Neural-network predictions for known or invented materials (not calculations)

Task: estimate the ML-r²SCAN+rVV10, quasi-harmonic to first order result for C₁₀H₁₇ (P-1).
Answer: direction-averaged linear expansion coefficient αL(300 K) computed with the r2SCAN functional 28.1 ppm/K

Q: What does ML-r2SCAN meta-GGA give for Ho₂₆Ir₂₇Ag (Pm-3m)?
A: The αV/3 at 300 K is 8.9 ppm/K.